Formula  Space group  Functional  dip reflectance [%]
Y4Ag2GaMn  R-3m  ML-DFT-r2SCAN  38.6
Cu3La2RhSn4  P-4m2  ML-DFT-r2SCAN  44.6
HfTi2Mn3Rh3S12  R3m  ML-DFT-r2SCAN  32.1
Al7Ga2La3  Cmmm  ML-DFT-r2SCAN  56.5
Bi6Ir2Rh3Sb4  Amm2  ML-DFT-r2SCAN  52.5
AlZr6N3  P21/m  ML-DFT-r2SCAN  44.0
Sc2Ni3Ir3  Pmmm  ML-DFT-r2SCAN  53.8
Zr4IrAl  I422  ML-DFT-r2SCAN  49.1
Ag3FO5Tl3  Cmmm  ML-DFT-r2SCAN  15.3
PdPt17ScV2Y3  P-1  ML-DFT-r2SCAN  56.6
GaLaPdZr  F-43m  ML-DFT-r2SCAN  43.4
Dy8Sn4BiSe7S2  Immm  ML-r2SCAN+rVV10  30.5
Al3Hf3IrNi2  P-62m  ML-DFT-r2SCAN  47.9
Li2CuZn2  R-3m  ML-DFT-r2SCAN  28.9
Lu3NiMn3Sn2  P-62m  ML-DFT-r2SCAN  41.9
Hf3MoAl  Cmcm  ML-DFT-r2SCAN  51.6